cubic Zn$_{4}$P$_{6}$SN$_{12}$ [I-43m]
functional: ML-r2SCAN
hole eff. mass: 2.8 m_0

tetragonal RbTlBr$_{2}$ (rubidium thallium bromide) [P4/mmm]
functional: ML-r2SCAN+rVV10
hole eff. mass: 0.4 m_0

monoclinic BaSc$_{2}$Si$_{3}$O$_{10}$ [P2$_{1}$/m]
functional: ML-r2SCAN
hole eff. mass: 6 m_0

triclinic C$_{4}$H$_{9}$PbF$_{2}$N$_{3}$O$_{11}$ [P-1]
functional: ML-r2SCAN+rVV10
hole eff. mass: 11 m_0

monoclinic Ca$_{2}$CuSi$_{2}$O$_{7}$ [C2/c]
functional: ML-r2SCAN
hole eff. mass: 11 m_0

triclinic C$_{7}$H$_{10}$I$_{2}$Gd$_{2}$OSe [P-1]
functional: ML-r2SCAN+rVV10
hole eff. mass: 4 m_0

MgAl2Se4 [P4122]
functional: ML-r2SCAN
hole eff. mass: 1.1 m_0

Si7H5BrO3 [P-1]
functional: ML-r2SCAN+rVV10
hole eff. mass: 1.5 m_0

monoclinic Rb$_{3}$SiTe$_{3}$ [C2/m]
functional: ML-r2SCAN+rVV10
hole eff. mass: 1.3 m_0

monoclinic Mn$_{15}$H$_{15}$ClO$_{3}$ [P2$_{1}$]
functional: ML-r2SCAN+rVV10
hole eff. mass: 8 m_0

tetragonal Cs$_{2}$K$_{4}$UReF$_{16}$ [I4/mmm]
functional: ML-r2SCAN+U
hole eff. mass: 37 m_0

C7H6NiN4 [Cmcm]
functional: ML-r2SCAN+rVV10
hole eff. mass: 3.2 m_0